Neural-network predictions.

According to ML-r2SCAN+rVV10 with HSE06 band edges, cubic V(100) on orthorhombic AlGaN2(010) [wurtzite (10-10)] (remark: this method failed a lab check) has a Schottky barrier height for electrons of 1.59 eV. At the ML-r2SCAN+rVV10 level, amorphous (SnO2)0.693(Al2O3)0.307 (remark: a learned potential made the glass) shows an E-modulus of 149 GPa. At the ML-r²SCAN level, Tc3CrCaNa3B8P16 (R3m) (temperature: 300) shows a lattice contribution to the thermal conductivity at room temperature (directional average, single isotope per element, r2SCAN + BTE) of 14.3 W m⁻¹ K⁻¹. At the ML-r2SCAN+rVV10 level, amorphous Ag4Te29Se67 (at.%) (remark: a learned potential made the glass) shows a mass density ρm of 5.02 g/cm3. According to ML-r2SCAN+rVV10 with HSE06 band edges, rhombohedral PtCoO2(01-12) on tetragonal AgInTe2(101) (remark: this method failed a lab check) has a Schottky barrier height for electrons of 0.25 eV. At the ML-r²SCAN level, the (11-2) surface of Y6Mg3Sc11Sb6 (P-1) shows an E_vac − EF of 3.48 eV. At the ML-r2SCANh level, In2AlN3 (Cmc21) shows a static dielectric constant of 10.4. According to ML-r2SCAN+rVV10, a MgGe4Te5(001) slab (I4/m) has an IP of 4.62 eV.